# Output of a DFT surrogate for real and hypothetical materials

gold (Au) (P63/mmc), dilute limit of In doping
functional: ML-r²SCAN
solution enthalpy referenced to the pure solute element: -0.56 eV

Se32H20I4 (P-1)
functional: ML-HSE06
predicted energy gap: 2.32 eV

(100) Pt2CoSi3 surface (Cmmm)
functional: ML-r²SCAN
surface energy γ: 1.28 J m⁻²

RbAs4O6I (P6/mmm)
functional: ML-r²SCAN+rVV10
electron effective mass m*: 0.52 m0

Ta3Zn2FePd2 (P21)
functional: ML-r²SCAN
formation energy per atom: -0.18 eV per atom

YGa4 (Imma)
functional: ML-r²SCAN
ħω_p: 4.87 eV

Ag (001)/La-ended La2SiO5 (010)
functional: ML-r²SCAN+rVV10 with HSE06 band edges
E_c − E_F at the interface: 2.52 eV

NiSc2O5 (Pbcn)
functional: ML-r²SCAN
effective mass of a hole (m*_h): 3.5 m0

(010) Rb2Li2HfSe4 surface (Pmm2), from the bulk band edges
functional: ML-r²SCAN+rVV10
VBM depth below vacuum: 4.20 eV

amorphous SiO2/HfO2 with an oxide layer of 75% Eu and 25% Sr
functional: ML-r²SCAN
remark: a learned potential made the glass; this method failed a lab check; the HfO2 is largely crystalline
ΔV_th: -0.622 V

Pb4Se3O (P-1)
functional: ML-r²SCAN+rVV10
shear modulus G: 15.0 GPa

FeZn2Ni3Pt3 (Imm2), (011) surface
functional: ML-r²SCAN
surface energy γ: 1.89 J m⁻²